# ML estimates for real and hypothetical materials (not calculations)

ML-r2SCAN+U run on GdYGa₂CoSb₂O₁₁ (P2₁/c, no. 14) finished: bulk modulus = 161 GPa
ML-r2SCAN+rVV10 run on Nd₃AmSc₄Cl₁₂ (I4̄m2, no. 119) finished: bulk modulus = 40.8 GPa
ML-r2SCAN+rVV10 run on Al₆Cd₉In₃As₃Se₁₄S₄ (C2, no. 5) finished: bulk modulus = 46.4 GPa
ML-r2SCAN run on Zr₇Fe (Fm3̄m, no. 225) finished: bulk modulus = 94 GPa